Predictions of a model fitted to DFT for real and hypothetical materials.

[ML-r2SCAN+U] Ba2MnTeO6 (110) surface in Fm-3m: half the trace of the surface stress tensor (tensile positive) = 0.71 N/m
[ML-r²SCAN] CaP2 in P43212, (101) surface: half the trace of the surface stress tensor (tensile positive) = 0.64 N/m
[ML-r²SCAN] CdZnO2 (100) surface in Pna2_1: half the trace of the surface stress tensor (tensile positive) = -0.96 N/m
[ML-r²SCAN] MgCoCuSn (100) surface in F-43m: half the trace of the surface stress tensor (tensile positive) = 1.10 N/m
[ML-r2SCAN+rVV10] BaSe3 (111) surface in Pm-3m: half the trace of the surface stress tensor (tensile positive) = 0.44 N/m
[ML-r²SCAN] Ca2Co4AsP3 (100) surface in P4/m: half the trace of the surface stress tensor (tensile positive) = 0.88 N/m
[ML-r²SCAN] Rh2RuGe3 (110) surface in Cmmm: half the trace of the surface stress tensor (tensile positive) = 2.99 N/m
[ML-r²SCAN] LaNbO4 (010) surface in P2/c: half the trace of the surface stress tensor (tensile positive) = 1.25 N/m
[ML-r²SCAN] NaBaAlH6 (110) surface in F-43m: half the trace of the surface stress tensor (tensile positive) = 0.12 N/m
[ML-r²SCAN] ScZr9N9 (-121) surface in P-1: half the trace of the surface stress tensor (tensile positive) = 3.82 N/m
[ML-r2SCAN+rVV10] Ag5ScIn4S10 (001) surface in I-42d: half the trace of the surface stress tensor (tensile positive) = -0.12 N/m
[ML-r²SCAN] LaMgAg4 (110) surface in F-43m: half the trace of the surface stress tensor (tensile positive) = 0.78 N/m
[ML-r²SCAN] YCuSn (0001) surface in P6_3/mmc: half the trace of the surface stress tensor (tensile positive) = -0.37 N/m
[ML-r²SCAN] Ba2LaTaO6 (111) surface in C2/m: half the trace of the surface stress tensor (tensile positive) = 0.45 N/m
[ML-r²SCAN] Y6Mg26Zn9Cu (130) surface in Cmmm: half the trace of the surface stress tensor (tensile positive) = 0.66 N/m
[ML-r²SCAN] Mg2Sc2MnP2O12 (110) surface in C2/m: half the trace of the surface stress tensor (tensile positive) = 1.39 N/m